PbTe [Fm-3m], O on Te's site
functional: ML-HSE06
remark: further charges may be stable
charge-state transition level (-/0) under the CBM: 0.04 eV

FeAs₂H₆Cl₂ [C2/m, monoclinic]
functional: ML-r2SCAN+U+rVV10
splitting between the top valence band and the next same-spin band: 0.567 eV

Sr₄BaTe₅ [I4/mmm, tetragonal], at a temperature of 300 K
functional: ML-r2SCAN+rVV10
lattice part of the thermal conductivity along c: 5.6 W/(m K)

ZnAsGe [C2, monoclinic]
functional: ML-r2SCAN
abs(d_h): 1.48 pC/N